- C11H12N4O8Zn2 in P-1: ML-r²SCAN+rVV10 shifted to the HSE06 gap absorption coefficient at 589 nm from direct transitions 0.0 per μm
- Co1 Nb1 Re1 in Imma: ML-r2SCAN light transmittance τ_v of a 10 nm layer 13.4 %
- Cd2 In5 Pt6 Sr18 in C2/m: ML-r²SCAN+rVV10 Fermi-surface rms average of v_F 2.58 ×10⁵ m/s
- Cl6 Fe2 In1 in C2: ML-r²SCAN+U+rVV10 shifted to the HSE06 gap direct optical absorption onset E_onset at 10 μm⁻¹ 2.80 eV
- C6H10Cl2N2 in P-1: ML-r²SCAN+rVV10 shifted to the HSE06 gap estimated absorption onset relative to the band gap 0.094 eV
- H1 Li1 Mn1 O5 Se1 in P21/c: ML-r²SCAN+U Debye temperature from the mean phonon frequency 1023 K
- MgSiO3 in R-3, N on O's site: ML-HSE06 (remark: further charges may be stable) (0/−1) level's depth below the conduction band minimum 4.94 eV
- AlOsSb in P-62m: ML-r2SCAN cell volume per atom 17.9 Å³ per atom